| Formula | Symmetry | Functional | Static dielectric constant κ |
|---|---|---|---|
| LiCaICl4 | #62 | ML-HSEsol | 10 |
| Ba3Li8V9O30 | #13 | ML-PBEsol+U | 12 |